These calculated values have been blurred a little, so none is exact.

Note on Ga on Al's site next to Mg on Al's site in theta-Al2O3 (C2/m): energy of the lowest-lying structure found with net charge -1 and pair distance 4.31 Å, referenced to the closest pair with approximate DFT (r2SCAN) is about -0.11 eV.
The approximate hybrid DFT (HSE06) data give the pair binding energy for neutral defects (isolated defects minus complex) for Mg on Zr's site next to Y on Zr's site in monoclinic ZrO2 (P21/c) as 0.40 eV.
For Hᵢ–F_O in monoclinic ordered Hf₀.₅Zr₀.₅O₂ (Pc, No. 7, an ordered alloy), we find the approximate PBE0 E(+2/0) - E_VBM to be 4.4 eV.
Within approximate hybrid DFT (HSE06), the pair binding energy for neutral defects (isolated defects minus complex) for C on O's site next to interstitial Li in β-Ga2O3 (C2/m) comes to about 0.70 eV.
For diffusion of the Ga_Cu-V_Cu complex in fcc copper (Fm3̄m, No. 225), approximate DFT (r2SCAN) gives the vacancy formation energy as about 1.6 eV.
The pair binding energy for neutral defects (isolated defects minus complex) that approximate hybrid DFT (HSE06) assigns to Al on Sc's site next to interstitial H in cubic Sc2O3 (Ia-3) is 0.36 eV.
